Estimates for ideal, clean interfaces

Within surrogate r²SCAN+rVV10, hexagonal Ti(0001)/rhombohedral TlSbTe₂(0001) (remark: this method failed a lab check: work of separation) is found to have a work of separation of 1.9 J/m^2.
Within surrogate r²SCAN+rVV10, trigonal Co₂AlSi₂(112̄0)/cubic Ir(111) is found to have a work of separation of 4.6 J/m^2.
TiSi₂(111) (Fddd)/rhombohedral Sr₂NBr(101̄4) was studied in surrogate r²SCAN+rVV10 (remark: this method failed a lab check: work of separation), where its work of separation equals 1.4 J/m^2.
cubic LaPt₂(111)/cubic NbIr₃(110) was studied in surrogate r²SCAN+rVV10, where its work of separation equals 4.2 J/m^2.
Within surrogate r²SCAN+rVV10, hexagonal NbSe₂(0001)/rhombohedral PdCoO₂(011̄2) is found to have a work of separation of 0.9 J/m^2.
Within surrogate r²SCAN+rVV10, cubic Ni₃Si(100)/orthorhombic Ba₂ZnBi₂(010) (remark: this method failed a lab check: work of separation) is found to have a work of separation of 1.9 J/m^2.
orthorhombic Pd₇Se₄(110)/tetragonal Mn₂Au(103) was studied in surrogate r²SCAN+rVV10, where its work of separation equals 2.4 J/m^2.
Within surrogate r²SCAN+rVV10, hexagonal Zr₅Si₃(101̄1)/rhombohedral TlBiS₂(101̄4) (remark: this method failed a lab check: work of separation) is found to have a work of separation of 2.8 J/m^2.
Within surrogate r²SCAN+rVV10, cubic RuAl(100)/tetragonal WSi₂(001) is found to have a work of separation of 6.1 J/m^2.
P63/mmc Nb2AlC(10-10) on Fm-3m Pd(100) was studied in surrogate r²SCAN+rVV10, where its work of separation equals 3.6 J/m^2.
Within surrogate r²SCAN+rVV10, rhombohedral KLaO₂(0001)/rhombohedral MgPSe₃(0001) is found to have a work of separation of 0.3 J/m^2.
TaN(101̄0) (P6̄2m)/cubic LaAlO₃(110) was studied in surrogate r²SCAN+rVV10 (remark: this method failed a lab check: work of separation), where its work of separation equals 3 J/m^2.
I4mm BaSrTi2O6(100) [perovskite (110)] on Cmc21 Sr2Nb2O7(010) was studied in surrogate r²SCAN+rVV10, where its work of separation equals 1 J/m^2.
cubic InTe(111)/cubic LuMg(100) was studied in surrogate r²SCAN+rVV10, where its work of separation equals 2.8 J/m^2.
Within surrogate r²SCAN+rVV10, hexagonal MoP(101̄0)/TaN(101̄1) (P6̄m2) is found to have a work of separation of 3.8 J/m^2.
Within surrogate r²SCAN+rVV10, P4/nmm LaCuOS(102) on Pm-3m ScF3(110) is found to have a work of separation of 0.9 J/m^2.
Within surrogate r²SCAN+rVV10, Pt₃Sn(111) on a SrO(001) (rock salt type) substrate (remark: this method failed a lab check: a work of adhesion's change between two substrates) is found to have a work of separation of 1.1 J/m^2.
Within surrogate r²SCAN+rVV10, Au(111) on a MgCO₃(101̄4) (calcite type) substrate (remark: this method failed a lab check: a work of adhesion's change between two substrates) is found to have a work of separation of 0.4 J/m^2.
Within surrogate r²SCAN+rVV10, hexagonal SrAg₅(101̄0)/tetragonal Nb₃B₂(111) is found to have a work of separation of 2.7 J/m^2.
hexagonal AlB₂(0001)/cubic YB₆(111) was studied in surrogate r²SCAN+rVV10, where its work of separation equals 3.1 J/m^2.
Within surrogate r²SCAN+rVV10, cubic NiMnSb(110)/tetragonal Ni₃P(100) is found to have a work of separation of 2.9 J/m^2.
Within surrogate r²SCAN+rVV10, cubic ThRh₃(111)/InSe(0001) (P6₃/mmc) (remark: this method failed a lab check: work of separation) is found to have a work of separation of 1.5 J/m^2.
cubic Sc₃InN(110)/cubic Ir₃Ge₇(110) was studied in surrogate r²SCAN+rVV10, where its work of separation equals 3 J/m^2.
P63/mcm Ta5N6(0001) on I4/mmm TaNi2(001) was studied in surrogate r²SCAN+rVV10, where its work of separation equals 2.8 J/m^2.